Estimates, from a fitted model

Columns: ML-estimated highest optical mode frequency [meV]; ML-estimated volume per atom [Å³]; ML-estimated shear modulus [GPa]
LiLa0.9Gd0.1C2O6, 186 11.3 35.2
O3SmYb, 75.4 13.9 73
Fd-3m Ni2O4Zr, 89.1 10.8 75
BaMgS2, 42.4 25 28.2
P-3m1 K2N2Pd, 131 19.8 18.9
CrHo2Se7V, 36.7 22 28.8